# Surrogate-model predictions for known or invented materials

crystal	symmetry	case	functional	remark	result
LaGaO3 (lanthanum gallium oxide)	Pbcn	-	ML-DFT (r2SCAN)	-	directionally averaged lattice thermal conductivity κl at 300 K for a monoisotopic composition (Peierls–Boltzmann equation, r2SCAN) 3.8 W/(m·K)
NaNi2Al9	P6/mmm	-	ML-DFT (r2SCAN)	-	ΔHf -0.26 eV atom⁻¹
AgMgGaSe3 (silver magnesium gallium selenide)	Cm	neutral Ag vacancy, in the silver-rich limit	ML-r²SCAN+rVV10	-	formation energy E_f 0.44 eV
Nb3Ga on SiGe(001)	-	-	ML-r²SCAN with HSE06 band edges	this method failed a lab check	Schottky barrier height for electrons 0.51 eV
VB2 in contact with ZnS(001)	-	-	ML-DFT (r2SCAN)	-	interface energy 1.44 J m⁻²
Sb(0001)/Y2O3(110) interface	-	-	ML-r²SCAN+rVV10 with HSE06 band edges	-	Schottky barrier height for electrons 3.21 eV
LaPt2 on AlGaN2(0001)	-	-	ML-r²SCAN with HSE06 band edges	this method failed a lab check	Schottky barrier height for electrons 1.55 eV
LuMgRu2O8 (lutetium magnesium ruthenium oxide)	P4/mmm	-	ML-hybrid DFT (HSE06)	-	predicted bandgap 0.00 eV
V5S4	C2/m	(100) surface	ML-DFT (r2SCAN)	-	surface energy 0.87 J m⁻²
SiTe15O32	Cm	-	ML-HSE06+D3	-	predicted bandgap 4.17 eV
amorphous Hf0.75B0.15La0.1O0.842N0.689	-	-	ML-r²SCAN+rVV10	a learned potential made the glass	Young's modulus of elasticity 139 GPa
I4/mmm ZrAl3(001) on I41/amd Mg2NF(001)	-	-	ML-r²SCAN+rVV10	this method failed a lab check	separation work 1.32 J m⁻²
Ta4CoB (tantalum cobalt boride)	P4/mcc	(201)-oriented surface	ML-DFT (r2SCAN)	-	workfunction 4.30 eV
HfB2 in contact with Si(111), with interfacial Y	-	-	ML-DFT (r2SCAN)	-	interface energy 1.26 J m⁻²
amorphous Si0.83Ta0.17O1.153N0.621	-	-	ML-DFT (r2SCAN)	a learned potential made the glass	ΔEf -2.15 eV atom⁻¹
Cs2ZrCr2O9 (cesium zirconium chromium oxide)	P-42m	-	ML-hybrid DFT (HSE06)	-	predicted bandgap 3.97 eV
YTiNbO6	Pna21	(010) surface	ML-RPBE	-	O adsorption energy (RPBE) 2.66 eV
hexagonal MnSb(10-10)/cubic MgSe(100)	-	-	ML-r²SCAN+rVV10	this method failed a lab check	separation work 0.28 J m⁻²
amorphous Cu48Mg27Mo11B14	-	-	ML-DFT (r2SCAN)	a learned potential made the glass	energy of formation 0.09 eV atom⁻¹
amorphous 40.7SnO2·35.8SiO2·17.3Ga2O3·6.2In2O3	-	-	ML-DFT (r2SCAN)	a learned potential made the glass	static k value 10.2
Au3Cu in contact with ZnTe(001)	-	-	ML-DFT (r2SCAN)	-	interface energy 0.70 J m⁻²
HfLaCaB3N6	R-3m	-	ML-hybrid DFT (HSE06)	-	predicted bandgap 3.07 eV
BL SnBr2	-	-	ML-r²SCAN+rVV10	this method failed a lab check	interfacial work of separation 0.208 J m⁻²
BaGeTeO6	P-6c2	Mo-on-Te substitution, in the growth limit that most favours this defect	ML-r²SCAN with HSE06 band edges	further charges may be stable	formation energy for EF in the middle of the band gap 1.05 eV
orthorhombic CuSbS2(001)/L12 CuAu3(100)	-	-	ML-r²SCAN+rVV10	this method failed a lab check	separation work 1.30 J m⁻²
K4SmDy3O8	P3m1	(20-21) surface	ML-DFT (r2SCAN)	-	surface energy 0.81 J m⁻²
Ti-Co-Zn compound Ti2CoZn	P4/mmm	(001)-oriented surface	ML-DFT (r2SCAN)	-	surface energy 1.97 J m⁻²
hexagonal WN(0001)/cubic Si(100)	-	-	ML-r²SCAN+rVV10	this method failed a lab check	separation work 4.70 J m⁻²
amorphous 88.9HfO2·7.8In2O3·3.3La2O3	-	-	ML-r²SCAN+rVV10	a learned potential made the glass	Young's modulus of elasticity 137 GPa
amorphous 60Y2O3·40Al2O3	-	-	ML-DFT (r2SCAN)	a learned potential made the glass	static k value 14.7
Y-Sn-Hg-Ir compound Y4Sn3Hg2Ir	C2/m	-	ML-DFT (r2SCAN)	-	shear modulus G 38.4 GPa
W2Fe2Al2La2SrO16(10-2) surface	C2/c	-	ML-DFT (r2SCAN)	-	r²SCAN adsorption energy of N 1.85 eV